Formula	Method	Remark	VBM of the first layer relative to the second layer [eV]
Ba0.5Sr0.5ZrO3/strontium zirconate heterojunction, pseudomorphic on SrTiO3(001)	an ML model of a dielectric-dependent hybrid + spin-orbit coupling	this method failed a lab check	0.08
SrHfO3/LaScO3 on SrTiO3(001)	an ML model of a dielectric-dependent hybrid + spin-orbit coupling	this method failed a lab check	-0.54
β-Al0.75Ga1.25O3/β-Al1.25Ga0.75O3 heterojunction, pseudomorphic on β-Al1.5Ga0.5O3(010)	an ML model of a dielectric-dependent hybrid + spin-orbit coupling	this method failed a lab check	0.10
PbZr0.5Ge0.5O3/AgSbO3 on PrScO3(001)	an ML model of a dielectric-dependent hybrid + spin-orbit coupling	this method failed a lab check	0.10
potassium niobate/lead metastannate heterojunction, pseudomorphic on Ba0.5Pb0.5Sn0.5Ti0.5O3(001)	an ML model of a dielectric-dependent hybrid + spin-orbit coupling	this method failed a lab check	-0.29
β-Al0.25In0.5Ga1.25O3/β-Al1.25In0.5Ga0.25O3 on β-Al0.75In0.25GaO3(001)	an ML model of a dielectric-dependent hybrid + spin-orbit coupling	this method failed a lab check	0.31
Ca0.5Pb0.5SnO3/La0.5Y0.5ScO3 heterojunction, pseudomorphic on K0.5Na0.5TaO3(001)	an ML model of a dielectric-dependent hybrid + spin-orbit coupling	this method failed a lab check	0.74
β-AlGaO3/β-Al0.75In0.25GaO3 on β-Al0.5Ga1.5O3(−201)	an ML model of a dielectric-dependent hybrid + spin-orbit coupling	this method failed a lab check	-0.28
strontium zirconate/sodium niobate heterojunction, pseudomorphic on KNbO3(001)	an ML model of a dielectric-dependent hybrid + spin-orbit coupling	this method failed a lab check	-0.53
β-Al1.5Ga0.5O3/β-AlGaO3 heterojunction, pseudomorphic on β-Al0.5Ga1.5O3(001)	an ML model of a dielectric-dependent hybrid + spin-orbit coupling	this method failed a lab check	-0.17
β-Al0.25In0.25Ga1.5O3/β-Al0.75Ga1.25O3 heterojunction, pseudomorphic on β-Al1.5In0.25Ga0.25O3(−201)	an ML model of a dielectric-dependent hybrid + spin-orbit coupling	this method failed a lab check	0.29
SrGeO3/BiInO3 on SrZr0.5Ti0.5O3(001)	an ML model of a dielectric-dependent hybrid + spin-orbit coupling	this method failed a lab check	-0.66
SrZr0.25Ge0.75O3/K0.5Ag0.5SbO3 heterojunction, pseudomorphic on KNbO3(001)	an ML model of a dielectric-dependent hybrid + spin-orbit coupling	this method failed a lab check	-0.41
La0.5Bi0.5ScO3/KTa0.75Sb0.25O3 heterojunction, pseudomorphic on AgNbO3(001)	an ML model of a dielectric-dependent hybrid + spin-orbit coupling	this method failed a lab check	1.38
β-AlGaO3/β-Al0.75Ga1.25O3 on β-Al0.25In0.5Ga1.25O3(010)	an ML model of a dielectric-dependent hybrid + spin-orbit coupling	this method failed a lab check	-0.03
bismuth scandate/lead hafnate heterojunction, pseudomorphic on CaTiO3(001)	an ML model of a dielectric-dependent hybrid + spin-orbit coupling	this method failed a lab check	0.13
La0.5Y0.5Sc0.75Lu0.25O3/bismuth indate heterojunction, pseudomorphic on Ba0.5Sr0.5Zr0.75Hf0.25O3(001)	an ML model of a dielectric-dependent hybrid + spin-orbit coupling	this method failed a lab check	-0.63
lead titanate/BiGa0.25Sc0.75O3 heterojunction, pseudomorphic on KTa0.5Nb0.5O3(001)	an ML model of a dielectric-dependent hybrid + spin-orbit coupling	this method failed a lab check	0.18
β-AlGaO3/β-Al1.5In0.25Ga0.25O3 heterojunction, pseudomorphic on β-AlIn0.5Ga0.5O3(001)	an ML model of a dielectric-dependent hybrid + spin-orbit coupling	this method failed a lab check	0.21
calcium hafnate/AgTa0.25Nb0.75O3 heterojunction, pseudomorphic on PbHfO3(001)	an ML model of a dielectric-dependent hybrid + spin-orbit coupling	this method failed a lab check	-1.13
β-Al0.75In0.25GaO3/β-Al0.75Ga1.25O3 heterojunction, pseudomorphic on β-In2O3(010)	an ML model of a dielectric-dependent hybrid + spin-orbit coupling	this method failed a lab check	0.01
β-Al1.25In0.25Ga0.5O3/β-Al0.25Ga1.75O3 heterojunction, pseudomorphic on β-Al0.75Ga1.25O3(010)	an ML model of a dielectric-dependent hybrid + spin-orbit coupling	this method failed a lab check	-0.16
β-Al0.5Ga1.5O3/β-Al1.25Ga0.75O3 heterojunction, pseudomorphic on β-In0.25Ga1.75O3(−201)	an ML model of a dielectric-dependent hybrid + spin-orbit coupling	this method failed a lab check	0.24
SrSn0.75Ge0.25O3/K0.5Na0.5TaO3 on NdGaO3(001)	an ML model of a dielectric-dependent hybrid + spin-orbit coupling	this method failed a lab check	-0.20
strontium titanate/BiAl0.5Y0.5O3 heterojunction, pseudomorphic on SrTiO3(001)	an ML model of a dielectric-dependent hybrid + spin-orbit coupling	this method failed a lab check	-0.41
strontium hafnate/KTa0.25Nb0.75O3 heterojunction, pseudomorphic on BiSc0.25Lu0.75O3(001)	an ML model of a dielectric-dependent hybrid + spin-orbit coupling	this method failed a lab check	-0.58
β-In2O3/β-AlGaO3 heterojunction, pseudomorphic on β-Ga2O3(010)	an ML model of a dielectric-dependent hybrid + spin-orbit coupling	this method failed a lab check	0.15
β-Al0.75Ga1.25O3/β-AlGaO3 heterojunction, pseudomorphic on β-Al0.5Ga1.5O3(−201)	an ML model of a dielectric-dependent hybrid + spin-orbit coupling	this method failed a lab check	0.08
PbTi0.25Ge0.75O3/silver niobate heterojunction, pseudomorphic on La0.5Bi0.5AlO3(001)	an ML model of a dielectric-dependent hybrid + spin-orbit coupling	this method failed a lab check	-0.06
SrZr0.5Hf0.5O3/strontium stannate heterojunction, pseudomorphic on BaTiO3(001)	an ML model of a dielectric-dependent hybrid + spin-orbit coupling	this method failed a lab check	0.20
silver niobate/Ba0.5Pb0.5TiO3 heterojunction, pseudomorphic on KNbO3(001)	an ML model of a dielectric-dependent hybrid + spin-orbit coupling	this method failed a lab check	-0.07
SrZrO3/NaTa0.5Nb0.5O3 on PbHf0.75Sn0.25O3(001)	an ML model of a dielectric-dependent hybrid + spin-orbit coupling	this method failed a lab check	-0.66